Estimates from a network trained on simulations (not first-principles results).

According to ML-r2SCAN+rVV10, Cd2ZnMn3Ge2Te8 (P-6m2, #187) has a direction-averaged coefficient of linear thermal expansion (CLTE) at 300 K of 10.0 ppm/°C.

According to ML-r2SCAN, quasi-harmonic to first order, TaHfCa2P4 (P2/m, #10) has a r2SCAN-calculated average linear thermal expansivity at T = 300 K of 10.7 ppm/°C.

At the ML-r2SCAN level, Ru3In (Pm-3m, #221) shows a direction-averaged coefficient of linear thermal expansion (CLTE) at 300 K of 10.0 ppm/°C.

At the ML-r2SCAN, quasi-harmonic to first order level, Ru16Ti9Hf4Lu3 (Im-3m, #229) shows a r2SCAN-calculated average linear thermal expansivity at T = 300 K of 6.9 ppm/°C.